Machine-learning estimates for real and hypothetical materials.

Crystal  Symmetry  Theory  Result
Ca3Al2N4  C2/m  ML-r²SCAN  hole mass 1.1 m_e
triclinic LuRhSe₂Cl₂  P1̄, no. 2  ML-r²SCAN+rVV10  hole mass 1.4 m_e
triclinic TbBiSe₃  P1, no. 1  ML-r²SCAN+rVV10  hole mass 0.9 m_e
monoclinic Ca₄Ru₂S₉  P2₁/c, no. 14  ML-r²SCAN  hole mass 4 m_e
triclinic SrNiHf₇O₁₆  P1, no. 1  ML-r²SCAN  hole mass 12 m_e
monoclinic FrCu₂IBr₂  P2₁/m, no. 11  ML-r²SCAN+rVV10  hole mass 5 m_e
Al2Cr4Fe3S4O8  R-3  ML-r²SCAN+U  hole mass 9 m_e
cubic ScVWO₇  P2₁3, no. 198  ML-r²SCAN+rVV10  hole mass 11 m_e
monoclinic Li₄AlAg₃Te₃S₂  P2, no. 3  ML-r²SCAN, averaged at 300 K, over all directions  mean hole mass 0.8 mₑ
monoclinic CsLi₂AuS₂  C2/m, no. 12  ML-r²SCAN+rVV10  hole mass 1.0 m_e
monoclinic C₁₈H₉BO₃  C2/c, no. 15  ML-r²SCAN+rVV10  hole mass 6 m_e
Ni18H16CuIn2O16  P-1  ML-r²SCAN+rVV10  hole mass 8 m_e
tetragonal Cs₂PdI₂Br₄  I4/mmm, no. 139  ML-r²SCAN+rVV10  hole mass 0.7 m_e
tetragonal SrNi₂O₄  I4₁/amd, no. 141  ML-r²SCAN+U  hole mass 2.1 m_e
Zn3O(SO4)2  C2/c  ML-r²SCAN+rVV10  hole mass 2.8 m_e
orthorhombic BiAlSe₃  Cmc2₁, no. 36  ML-r²SCAN+rVV10  hole mass 1.1 m_e
monoclinic KRbSnO₃  C2/c, no. 15  ML-r²SCAN  hole mass 4 m_e
monoclinic CaDy₁₄ZrSe₆S₁₈  C2, no. 5  ML-r²SCAN, without spin-orbit coupling, averaged at 300 K, over all directions  mean hole mass 1.0 mₑ
Cs4Rb3Sr2CuBiSb3  C2/c  ML-r²SCAN+rVV10  hole mass 3.0 m_e
Cu2InGaSe4  I-4  ML-r²SCAN, averaged at 300 K, over all directions  mean hole mass 0.7 mₑ
orthorhombic CaPr₂BeO₅  Pna2₁, no. 33  ML-r²SCAN  hole mass 2.5 m_e
triclinic Cd₃Ag₁₂Ru₂Pb₃Br₁₈Cl₁₂  P1̄, no. 2  ML-r²SCAN+rVV10  hole mass 5 m_e
Sr9Sn6As11P3  P21  ML-r²SCAN+rVV10  hole mass 0.7 m_e
triclinic LaVO₃(TeO₃)  P1̄, no. 2  ML-r²SCAN  hole mass 4 m_e
cubic Na₆NiF₈  Fm3̄m, no. 225  ML-r²SCAN+U  hole mass 24 m_e
orthorhombic LiCdAlF₆  Imma, no. 74  ML-r²SCAN  hole mass 5 m_e
triclinic Na₂CuInF₈  P1̄, no. 2  ML-r²SCAN  hole mass 14 m_e
Rb2HfW3O12  R-3m  ML-r²SCAN  hole mass 2.7 m_e
MgNbO3F  P-1  ML-r²SCAN  hole mass 6 m_e
monoclinic NaTl₄Cl₅  C2/m, no. 12  ML-r²SCAN+rVV10  hole mass 0.8 m_e
monoclinic K₂Ru₂TiS₆  C2/m, no. 12  ML-r²SCAN  hole mass 1.6 m_e
Li4LuMgP3  R3m  ML-r²SCAN+rVV10  hole mass 0.5 m_e